Machine-learning estimates (not calculations)

1. Mg₃Zn₄NiF₁₆ (space group No. 4): ML-r2SCAN+U net moment 0.082 μB per atom
2. Ba₂Ag₂SeOF₂ (space group No. 99): ML-HSE refractive index 2.10
3. Hf₃Ir₅ (space group No. 65): ML-r²SCAN Debye temperature 319 K
4. Ba₅Ir₆B₆ (space group No. 139): ML-r²SCAN interband ε2 (1.5 eV) 10.3
5. Pd3NiSi3 (space group C2/m): ML-r²SCAN interband ε2 (2 eV) 18.5
6. Y5Tc2O12 (space group Pmn21): ML-r2SCAN+U mean phonon frequency 344 cm-1
7. Ge₅I₈ (space group No. 1): ML-r2SCAN+U shifted to the HSE06 gap birefringence at 589 nm 0.220
8. Ce3AgHS7 (space group P63), at 300 K: ML-r²SCAN lattice thermal diffusivity 0.73 mm²/s